Rough figures, taken from calculations and perturbed at random

Crystal, Space group, System, Theory, Remark, Result
α-gallium nitride, -, complex formed by a gallium vacancy and interstitial fluorine, approximate DFT-HSE06, v_Ga–F_i can rearrange into a lower defect; F_i can rearrange into a lower defect, E_b for Fermi energy at mid-gap (positive means attraction) 2.14 eV
ferroelectric orthorhombic hafnium oxide, -, complex formed by scandium substituting for hafnium and silicon substituting for hafnium, approximate DFT-HSE06, -, E_b for Sc_{Hf}^{-} + Si_{Hf}^{-} ⇌ (Sc_{Hf}–Si_{Hf})^{2-} (positive means attraction) 0 eV
cubic Y2O3, Ia-3, Zr on Y's site next to interstitial H, approximate DFT-HSE06, -, E_b for Zr_{Y}^{+} + H_{i}^{+} ⇌ (Zr_{Y}–H_{i})^{2+} (positive means attraction) -0.09 eV
ordered Hf0.5Zr0.5O2, Pc, "complex formed by lanthanum substituting for zirconium and titanium substituting for hafnium, ordered alloy", approximate DFT-HSE06, the host may rearrange around La_Zr–Ti_Hf(+1), E_b for La_{Zr}^{0} + Ti_{Hf}^{+} ⇌ (La_{Zr}–Ti_{Hf})^{+} (positive means attraction) 0.56 eV
diamond cubic Si, Fd-3m, As on Si's site next to Zn on Si's site, approximate DFT-HSE06, -, E_b for Fermi energy at the valence band edge (positive means attraction) 0.53 eV